* calcium fluorotitanate (C2/m, no. 12): ML-r2SCAN+rVV10 predicted least direct gap 5.37 eV